# Approximate values from a learned model for materials that may not exist (not simulated directly)

Ca2Sc2Al3V3O17 in Cc | ML-r2SCAN | rigidity modulus: 59 GPa
Gd2ScZn16 in R3m | ML-r2SCAN | rigidity modulus: 59 GPa
LaRuAl3 in P6_3/mmc | ML-PBEsol | rigidity modulus: 58 GPa
HfScCu2 in Pmc2_1 | ML-r2SCAN | rigidity modulus: 34.3 GPa
CsLiF2 in I4/mcm | ML-r2SCAN | rigidity modulus: 13.6 GPa
Ta6NbCo6 in R-3m | ML-r2SCAN | rigidity modulus: 100 GPa
Ba2AuP in Pmc21 | ML-r²SCAN+rVV10 | rigidity modulus: 19.2 GPa
Zn23GaMo7TaN32 in I-4m2 | ML-r2SCAN | rigidity modulus: 69 GPa
SrNb8Co23 in P4/mmm | ML-r2SCAN | rigidity modulus: 79 GPa
Sr6Dy3Ge4As8Pt15 in C2/m | ML-r2SCAN | rigidity modulus: 39.6 GPa
Y3Tl in Fm-3m | ML-r2SCAN | rigidity modulus: 24.7 GPa
Pb2MnReO6 in P-4 | ML-r²SCAN+U | rigidity modulus: 33.4 GPa
Dy2Ni(SO4)2(UO3)2 in P-1 | ML-r²SCAN+U | rigidity modulus: 46.7 GPa
Y4AsTe2Se in P2/m | ML-r²SCAN+rVV10 | rigidity modulus: 43.7 GPa
Mn6Zn3Rh2W9 in R3m | ML-r²SCAN+rVV10 | rigidity modulus: 105 GPa
Ba6Sr6Ga3Si3O10 in Fmmm | ML-r2SCAN | rigidity modulus: 39.3 GPa
Tl3Cu3P2S8 in P1 | ML-r2SCAN | rigidity modulus: 12.0 GPa
Rb2Sn3O7 in Cm | ML-r2SCAN | rigidity modulus: 41.3 GPa
MgGa2H2F6 in P-3m1 | ML-r²SCAN+rVV10 | rigidity modulus: 18.0 GPa
AgV(WO4)2 in R-3 | ML-r²SCAN+U | rigidity modulus: 24.7 GPa
NaZn2AsO6 in C2/c | ML-r2SCAN | rigidity modulus: 32.0 GPa
BaHfMg2Zn4Ag4 in Amm2 | ML-r2SCAN | rigidity modulus: 25.4 GPa
Li2Y2Cd2NiO7 in R-3m | ML-r2SCAN | rigidity modulus: 52 GPa
Rb3Zr2V2Pb12S23 in P4mm | ML-r²SCAN+rVV10 | rigidity modulus: 20.5 GPa
Nb2C in Pnma | ML-LDA | rigidity modulus: 135 GPa
Sr5Cu5Ni8Sn3 in Pmmm | ML-r2SCAN | rigidity modulus: 34.2 GPa
AlIn2Bi12Au9 in P4/mmm | ML-r2SCAN | rigidity modulus: 13.2 GPa
Ho8ScGaS3O3 in Pm-3m | ML-r²SCAN+rVV10 | rigidity modulus: 64 GPa
V5Ge3B in P63/mcm | ML-r2SCAN | rigidity modulus: 128 GPa
EuFeRhGe2 in I-4m2 | ML-r2SCAN | rigidity modulus: 53 GPa
SrScBrO6 in P312 | ML-r2SCAN | rigidity modulus: 42.0 GPa
BiCrS2 in C2/c | ML-r²SCAN+rVV10 | rigidity modulus: 25.4 GPa